Surrogate-model predictions

Task: estimate the ML-predicted HSE06 result for a substitutional Au impurity at the Si site next to a substitutional Ti impurity at the C site in 4H-silicon carbide (remark: shallow levels aren't counted).
Answer: transition level above valence band (-2/-3) 3.06 eV

Task: estimate the estimated HSE06 result for Cu on Sn's site next to In on Sn's site in rutile SnO2 (P42/mnm) (remark: shallow levels aren't counted).
Answer: transition level above valence band (-2/-3) 2.05 eV

Q: What does surrogate HSE06 give for Ti on Al's site next to interstitial Mn in rhombohedral LaAlO3 (R-3c) (remark: shallow levels aren't counted)?
A: The transition level above valence band (+1/0) is 3.9 eV.

Q: What does surrogate HSE06 give for a substitutional Be impurity at the In site next to a substitutional Be impurity at the In site in bixbyite indium(III) oxide (Ia-3, cubic) (remark: shallow levels aren't counted)?
A: The transition level above valence band (+2/+1) is 0.74 eV.

Task: estimate the ML-HSE06 result for a substitutional Al impurity at the Ga site next to Mn in an interstitial position in hexagonal gallium(III) nitride (remark: shallow levels aren't counted).
Answer: transition level above valence band (+2/+1) 1.62 eV

Task: estimate the ML-HSE06 result for a substitutional Ge impurity at the Si site next to a substitutional Li impurity at the Si site in quartz (silicon dioxide) (P3221, trigonal) (remark: shallow levels aren't counted).
Answer: transition level above valence band (-1/-2) 3.71 eV

Q: What does surrogate HSE06 give for a substitutional Na impurity at the Zr site next to the O self-interstitial in monoclinic zirconium dioxide (P21/c, monoclinic) (remark: shallow levels aren't counted)?
A: The transition level above valence band (0/-1) is 1.21 eV.

Q: What does surrogate HSE06 give for a substitutional Fe impurity at the Al site next to Cu in an interstitial position in sapphire (aluminum oxide) (remark: shallow levels aren't counted)?
A: The transition level above valence band (+3/+2) is 0.57 eV.

Q: What does surrogate HSE06 give for interstitial Co next to interstitial O in InGaZnO4 (P2/m) (an ordered alloy) (remark: shallow levels aren't counted)?
A: The transition level above valence band (+2/+1) is 1.71 eV.

Task: estimate the ML-estimated HSE06 result for a substitutional Cl impurity at the O site next to a substitutional Re impurity at the Ga site in beta-gallium(III) oxide (C2/m, monoclinic) (remark: shallow levels aren't counted).
Answer: transition level above valence band (+2/+1) 2.96 eV

Task: estimate the estimated HSE06 result for a substitutional Bi impurity at the Si site next to a substitutional Cu impurity at the Ge site in zinc-blende SiGe (ordered alloy) (remark: shallow levels aren't counted).
Answer: transition level above valence band (0/-1) 0.39 eV

Q: What does ML-predicted HSE06 give for P on O's site next to Sc on Hf's site in HfZrO4 (Pc) (an ordered alloy) (remark: shallow levels aren't counted)?
A: The transition level above valence band (0/-2) is 2.94 eV.

Task: estimate the surrogate HSE06 result for an O vacancy next to Cr in an interstitial position in ferroelectric orthorhombic hafnia (remark: shallow levels aren't counted).
Answer: transition level above valence band (+3/+2) 3.03 eV

Q: What does surrogate HSE06 give for As on O's site next to Mg on Zn's site in wurtzite ZnO (P63mc) (remark: shallow levels aren't counted)?
A: The transition level above valence band (+1/0) is 0.95 eV.

Q: What does surrogate HSE06 give for Cd on Si's site next to Mg on Si's site in ZrSiO4 (I41/amd) (remark: shallow levels aren't counted)?
A: The transition level above valence band (-2/-3) is 2.19 eV.

Task: estimate the surrogate HSE06 result for a substitutional C impurity at the Si site next to a substitutional Zr impurity at the Si site in β-silicon nitride (P63/m, hexagonal) (remark: shallow levels aren't counted).
Answer: transition level above valence band (0/-1) 3.55 eV